Estimates for ideal, clean interfaces

| Crystal | Functional | Interface separation energy [J m-2] |
|---|---|---|
| ZnPdF6(0001) (R-3) with a CaO2H2(0001) (P-3m1) overlayer | ML-predicted r²SCAN+rVV10 | 0.7 |
| Ti3O(0001) (P-31c) with a V2C(010) (Pbcn) overlayer | ML-predicted r²SCAN+rVV10 | 5 |